Surrogate-model predictions

compound & functional & remark & work of separation [J/m²] \\
\hline
Cmcm ZrSi₂(001)/Pnma Ir₃Si₄(100) interface & estimated r2SCAN+rVV10 & - & 2.87 \\
Pm-3n W(100) on I41/a CaWO4(001) & estimated r2SCAN+rVV10 & this method failed a lab check: work of separation & 2.09 \\